ML-DFT-r2SCAN gives W₂BiSmO₉ (Pnma) an effective mass (holes) of 5 m_0.
ML-r2SCAN+rVV10 gives C₁₀H₈Sb₁₄O₁₀ (P1̄) an effective mass (holes) of 1.2 m_0.
ML-DFT-r2SCAN gives AgNO3 (Cmcm) an effective mass (holes) of 2.5 m_0.
ML-r2SCAN+rVV10 predicts that RbK3SiBi2 (P63/mmc) has an effective mass (holes) of 1.2 m_0.
ML-r2SCAN, averaged at 300 K, over all directions gives BaI₂ (Fm3̄m) a mean hole effective mass m_h* of 1.0 m_0.
ML-DFT-r2SCAN predicts that NaLi2Sb3F18 (C2/m) has an effective mass (holes) of 22 m_0.
ML-DFT-r2SCAN predicts that MgTlF₅ (C2/c) has an effective mass (holes) of 6 m_0.
ML-r2SCAN+rVV10, without spin-orbit coupling, averaged at 300 K, over all directions gives NaLaS2 (R-3m) a mean hole effective mass m_h* of 1.8 m_0.